Estimates, from a fitted model

ML-estimated rigidity modulus [GPa]
Cd0.93Zn0.07O, 46.8
Fe2.25Mn0.21Sn0.75Sb0.79, 44.5
Dy2RuC2, 63
MoTiV, 56
Ni0.7Zn0.3O (Fm-3m, cubic), 80
SmRh4Al, 67
BaSm2Ga2O7, 74
ZnYAgAs2, 37.6
Dy2CaAl2O7, 111
Sr(HO)2, 19.6
Ni0.93In0.07, 74
Ba0.92Ni4Sb5.6Sn6.4, 43.8
LiZnBS3, 26.1
KCaF3, 28.1
LuGe4.78Ga7.22 (I4/mmm, tetragonal), 34.0
Li7Cd2, 8.0
Ba0.42Ni4Sb6.43Sn5.57, 46.1
VCa3 (I4/mmm, tetragonal), 11.1
Zn0.98Mg0.01Ca0.01Te0.6C0.4O3, 25.7
NaErTiO4, 62
Gd3Co0.33Ni1.67, 20.7
Sr3CuIrS6, 30.7
Sr3MgPtS6, 30.9
CdN2Si, 92
Gd4Zr3Se12, 32.9
Gd2SrY2O7 (I4/mmm, tetragonal), 70
CeO, 73
SmGa10V2 (I4/mmm, tetragonal), 60
Rb3Sr3SnF11, 18.0
Ba3Tb2In4O12, 60
Zn0.74Sr0.18Mg0.072Mn0.008Tm2O4, 69
Mn2S, 55